# Output of a DFT surrogate for known or invented materials (not calculations)

Q: What does ML-r2SCAN meta-GGA give for amorphous Si–Hf–O–N (19 at.% Si, 18.2 at.% Hf, 39.6 at.% O and 23.2 at.% N) (remark: a learned potential made the glass)?
A: The dielectric constant κ (static) is 12.8.

Task: estimate the ML-r2SCAN meta-GGA result for amorphous Al–Hf–Si–O–N (24 at.% Al, 14.8 at.% Hf, 3.4 at.% Si, 28.9 at.% O and 28.9 at.% N) (remark: a learned potential made the glass).
Answer: dielectric constant κ (static) 14.3

Task: estimate the ML-r2SCAN meta-GGA result for amorphous Ge₂₃.₃Sc₁₂O₆₄.₇ (remark: a learned potential made the glass).
Answer: dielectric constant κ (static) 10.6

Task: estimate the ML-r2SCAN meta-GGA result for amorphous Zr₂₂.₈Ba₁₅.₈O₆₁.₄ (remark: a learned potential made the glass).
Answer: dielectric constant κ (static) 18.1

Task: estimate the ML-r2SCAN meta-GGA result for amorphous In₂₅.₆Ge₁₂O₆₂.₄ (remark: a learned potential made the glass).
Answer: dielectric constant κ (static) 13.7

Q: What does ML-r2SCAN meta-GGA give for amorphous Sn₂₉.₈Ca₃.₁Al₁.₇O₆₅.₃ (remark: a learned potential made the glass)?
A: The dielectric constant κ (static) is 14.2.

Task: estimate the ML-r2SCAN meta-GGA result for amorphous Al–Sr–O–N (37.5 at.% Al, 8.8 at.% Sr, 31.2 at.% O and 22.6 at.% N) (remark: a learned potential made the glass).
Answer: dielectric constant κ (static) 10.3

Task: estimate the ML-r2SCAN meta-GGA result for amorphous W₁₀.₆P₁₀.₃Al₈.₆O₇₀.₅ (remark: a learned potential made the glass).
Answer: dielectric constant κ (static) 6.18

Task: estimate the ML-r2SCAN meta-GGA result for amorphous Zr₂₃.₁W₇.₇O₆₉.₂ (remark: a learned potential made the glass).
Answer: dielectric constant κ (static) 19.5

Task: estimate the ML-r2SCAN meta-GGA result for amorphous In₂₃.₆Si₈.₄Zn₈O₆₀.₁ (remark: a learned potential made the glass).
Answer: dielectric constant κ (static) 12.9

Task: estimate the ML-r2SCAN meta-GGA result for amorphous Si–Ge–Mg–B–O–N (27.5 at.% Si, 3.2 at.% Ge, 2.5 at.% Mg, 2.1 at.% B, 60.2 at.% O and 4.5 at.% N) (remark: a learned potential made the glass).
Answer: dielectric constant κ (static) 4.56

Task: estimate the ML-r2SCAN meta-GGA result for amorphous Mg₂₄.₇Ta₁₄.₅O₆₀.₉ (remark: a learned potential made the glass).
Answer: dielectric constant κ (static) 14.5

Task: estimate the ML-r2SCAN meta-GGA result for amorphous Nb₁₇.₄Ti₇.₃La₇O₆₈.₄ (remark: a learned potential made the glass).
Answer: dielectric constant κ (static) 25.1

Q: What does ML-r2SCAN meta-GGA give for amorphous Zr₂₆.₆Al₅Ca₃.₉O₆₄.₅ (remark: a learned potential made the glass)?
A: The dielectric constant κ (static) is 20.5.

Q: What does ML-r2SCAN meta-GGA give for amorphous W–Zr–O–N (19.6 at.% W, 14.2 at.% Zr, 24.5 at.% O and 41.7 at.% N) (remark: a learned potential made the glass)?
A: The dielectric constant κ (static) is 24.2.

Task: estimate the ML-r2SCAN meta-GGA result for amorphous Hf₂₀.₇Zr₉.₈La₃.₄O₆₆.₁ (remark: a learned potential made the glass).
Answer: dielectric constant κ (static) 21.2